Machine-learning estimates, not calculations

Q: What does surrogate r2SCAN+rVV10 give for P63/mmc V2GaC(0001) on Fm-3m LaSb(100)?
A: The work of separation is 2.51 J/m².

Q: What does surrogate r2SCAN+rVV10 give for PtSn2 (110) grown on CuAu (001)?
A: The work of separation is 2.31 J/m².

Task: estimate the surrogate r2SCAN+rVV10 result for Pt2Ge3 (100) grown on K2PtS2 (011) (remark: this method failed a lab check: work of separation).
Answer: work of separation 0.87 J/m²

Q: What does surrogate r2SCAN+rVV10 give for Y4C5 (110) grown on ZrPtGe (100)?
A: The work of separation is 2.72 J/m².

Task: estimate the surrogate r2SCAN+rVV10 result for PbI2 (0001) [4H polytype] grown on Sr2NI (0001).
Answer: work of separation 0.14 J/m²

Task: estimate the surrogate r2SCAN+rVV10 result for a film of Pt (111) on SrVO3 (110) (remark: this method has passed no lab check, and failed one on pairs that react).
Answer: work of separation 1.3 J/m²

Task: estimate the surrogate r2SCAN+rVV10 result for P42/mnm MgF2(110) on Fm-3m ZrO2(111).
Answer: work of separation 0.85 J/m²

Task: estimate the surrogate r2SCAN+rVV10 result for Fm-3m LaP(100) on Fm-3m SnF3(100).
Answer: work of separation 0.85 J/m²

Task: estimate the surrogate r2SCAN+rVV10 result for InN (10-10) grown on ScF3 (100).
Answer: work of separation 0.98 J/m²

Task: estimate the surrogate r2SCAN+rVV10 result for P42/mnm RuO2(110) on P63/mmc BaAgP(10-10) (remark: this method failed a lab check: work of separation).
Answer: work of separation 1.21 J/m²

Q: What does surrogate r2SCAN+rVV10 give for ZrRu (110) grown on cubic CdS (100) (remark: this method failed a lab check: work of separation)?
A: The work of separation is 2.48 J/m².

Task: estimate the surrogate r2SCAN+rVV10 result for NbGe2 (0001) grown on CuS (0001).
Answer: work of separation 1.86 J/m²